Machine-learning estimates, not calculations

film of NbP (001) [I4_1md] on TaSi2 (0001) [P6_422] by surrogate r2SCAN+rVV10 → work of separation 4.8 J/m2
film of Pt2B (0001) [P6_3/mmc] on CuAl2 (101) [I4/mcm] by surrogate r2SCAN+rVV10 → work of separation 3.85 J/m2